Surrogate-model predictions

We ran ML-r2SCAN+rVV10 on Ba2ZrO4 (110) [I4/mmm] covered by ZrTe (10-10) [P-6m2] (remark: this method failed a lab check: work of separation) and found that its separation work is 0.56 J m-2.

We ran ML-r2SCAN+rVV10 on MgSiN2 (010) [Pna21] covered by BiGaO3 (100) [Pcca] and found that its separation work is 1.97 J m-2.

When Cu2SnTe3 (010) [Imm2] covered by CoGa3 (100) [P42/mnm] is calculated with ML-r2SCAN+rVV10, the separation work is 1.27 J m-2.

When PrMg2 (100) [Fd-3m] covered by LiTl (100) [Pm-3m] is calculated with ML-r2SCAN+rVV10, the separation work is 1.65 J m-2.